The numbers that follow are not calculations or measurements: all are machine-learned estimates of what the specified method would give. Some random noise has been added.

Turning to La on Ti's site next to Ta on Ti's site in tetragonal SrTiO3 (I4/mcm), the surrogate HSE06 hybrid DFT Eb for neutral pair from neutral constituents (positive means attraction) amounts to about 2.75 eV.
Q: What is the surrogate r2SCAN meta-GGA bulk-to-interface transfer energy (dopant energy at the best interface site minus that in the semiconductor) for the Co_i defect at the interface that SiGe (110) forms with Al (remark: an idealized interface)? A: about -1.78 eV.
Checked the surrogate r2SCAN+rVV10 interfacial work of separation for a film of CuAu (101) on WO₂ (100) with 1.1e15 atoms/cm² of Zr at the interface (remark: this method has passed no lab check, and failed one on pairs that react) and got 3.3 J/m2.
Density functional theory with surrogate r2SCAN meta-GGA puts the work of separation for an overlayer of In (101) on MgF₂ (110) with B at 10.1 atoms per nm² at the buried interface (remark: not checked against measurements) at about 0.5 J/m2.
As for Al at an interstitial site where YPb₂ meets Si (111) (remark: an idealized interface), the interface segregation energy (lowest-energy interface site minus semiconductor bulk site) with surrogate r2SCAN meta-GGA comes out at about -2.3 eV.
Applied to the Cu (001)/Al-terminated V₂AlC (0001) boundary decorated with O at a dose of 1.3e15 cm^-2 (remark: not checked against measurements), surrogate r2SCAN meta-GGA gives the work of adhesion (energy per area to part the interface into relaxed surfaces, leaving the impurity where the energy is lower) as 0.73 J/m2.
Question: For Ir (111)/O-terminated PtCoO₂ (0001) with 1.0e15 B atoms per square centimetre between film and substrate (remark: not checked against measurements), what is the relaxed work of separation (cost per unit area of detaching the film, with the impurity on the more favourable face) in surrogate r2SCAN meta-GGA? Answer: about 3.8 J/m2.
Checked the surrogate r2SCAN meta-GGA bulk-to-interface segregation energy for a single C atom replacing Si at the Lu₅Si₃/Si (100) interface (remark: an idealized interface) and got about -1.2 eV.
For a defect pair of S at an interstitial site and Ta on a lattice site in α-Ge, the E_bind (isolated defects minus complex) for neutral defects expected from surrogate HSE06 hybrid DFT is 1.7 eV.
Surrogate HSE06 hybrid DFT predicts the E_b for neutral defects (energy cost of separating the pair) for interstitial Li next to interstitial Ti in zinc-blende GaSb (F-43m) to be about 1.23 eV.
With surrogate HSE06 hybrid DFT, the binding energy Eb (> 0 is attractive) for neutral defects for a pair made of a Ca dopant on an In site and interstitial W in zinc blende InP (F4̄3m) is 2.1 eV.
